# Values estimated by a neural network for real and hypothetical materials

Ca1 Li1 O4 P1 (I-4) by ML-r2SCAN → hole mass 8 m_e
glassy Se0.84Si0.1S0.04Ge0.02 by ML-r2SCAN+D3 (remark: a learned potential made the glass) → formation energy -0.1 eV/atom
Ni1 Te5 V2 (Cmcm) by ML-r2SCAN+rVV10 → energy of formation -0.4 eV/atom
Cs3 Cu1 Mo1 S6 Y1 (Fddd) by ML-r2SCAN+rVV10 → mean electron mass 3 m_e
zinc silicate (21-31) (R-3) covered by magnesium fluoride (100) (P4_2/mnm) by ML-r2SCAN+rVV10 with HSE06 band edges → valence offset (film less substrate) -2.8 eV
Cu1 Ge3 Sr3 (C2/m) by ML-PBEsol with spin–orbit coupling → phonon-limited resistivity at 300 K 65 μΩ cm
Al1 Ge1 O6 S1 (P4_2nm), at 300 K by ML-r2SCAN+U → isotopically pure lattice thermal conductivity 20 W/(m K)
glassy Te0.58Se0.24Ge0.18 by ML-r2SCAN+rVV10 (remark: a learned potential made the glass) → formation energy 0.0 eV/atom
Cu1 K3 Te2 (R-3c) by ML-r2SCAN+rVV10 → predicted band gap 2.3 eV
Au5 S5 Te6 U9 (Cmcm), (011) surface by ML-r2SCAN → work function 4.0 eV
junction between AlxGa1−xN (x = 0.375) and In0.0625Al0.6875Ga0.25N, pseudomorphic on Al0.625Ga0.375N(0001) by ML-HSE06 with spin–orbit coupling (remark: this method failed a lab check) → electron barrier from the first layer into the second 0.2 eV
Ag2 C1 Cu1 S19 W6 (I-42m) by ML-r2SCAN+rVV10 → shear modulus 16 GPa
La3Sb gate on alumina by ML-r2SCAN (remark: a learned potential made the glass) → unrelaxed work of separation 2.7 J/m²
amorphous Si88La12 oxynitride with 40% N by ML-HSE06 (remark: a learned potential made the glass) → predicted gap with tail states 4.4 eV
C15H10ClFO (P-1) by ML-HSE06 → predicted band gap 3.5 eV
beryllium(0001) on a vanadium monoboride (111) (CrB type) substrate by ML-r2SCAN+rVV10 (remark: this method failed a lab check) → work of separation 3.9 J/m²
Al3 Cu1 Ta2 (P6_3/mmc), Va(Cu) migration, path: the easiest by ML-r2SCAN on a learned potential's paths → migration barrier 2.2 eV
junction between GaAs1−xSbx (x = 0.5) and gallium antimonide, pseudomorphic on In0.25Al0.75As(001) by ML-HSE06 with spin–orbit coupling (remark: this method failed a lab check) → hole barrier from the first layer into the second -0.5 eV
H3 In3 O19 Ti6 V1 (Pc) by ML-r2SCAN+U → energy of formation -2.6 eV/atom
RbPaVO4 (Imma) by ML-r2SCAN (remark: without LO-TO splitting) → top optical phonon 656 cm-1
Ba3 Ga1 Pd2 Sr1 Zn10 (Pmmm) by ML-r2SCAN → energy of formation -0.3 eV/atom
I8 K3 Sr1 Tl3 (R-3m), (10-17) surface, from the bulk band edges by ML-r2SCAN+rVV10 → ionization energy 5.8 eV
AcGeTe (P4/nmm) by ML-HSE06 → predicted band gap 0.0 eV
H6 Na2 O6 Pd1 (P-3) by ML-r2SCAN → electronic permittivity by r2SCAN 3.3
cryolite-type Na3GaF6, Va(F) by ML-DD-RSH-CAM (remark: further charges may be stable) → transition level above valence band (+1/0) 9.0 eV
F4 Hf1 (I4/mmm), Sb(Hf) by ML-HSE06 (remark: further charges may be stable) → transition level above valence band (0/-1) 4.6 eV
β-In0.5Ga1.5O3/β-Al0.5In0.5GaO3 on β-Ga2O3(001) by an ML model of a dielectric-dependent hybrid with spin–orbit coupling (remark: this method failed a lab check) → electron barrier from the first layer into the second 0.3 eV
amorphous Hf49Si36Al15 oxide by ML-r2SCAN+rVV10 (remark: a learned potential made the glass) → Young's modulus 109 GPa
Ag3 Ba1 In3 (Pmmn), Ag_In–In_Ag double antisite, charge: 0 by ML-r2SCAN → energy to exchange two nearby atoms 0.2 eV
As1 Ge3 Zr4 (P6_3/mmc) by ML-r2SCAN → predicted band gap 0.0 eV
Mo4 Nb2 W3 (P-3m1), (10-11) surface by ML-r2SCAN → surface energy 3.4 J/m2
Ga3 Mg2 Ru1 (Cmcm) by ML-r2SCAN → predicted band gap 0.0 eV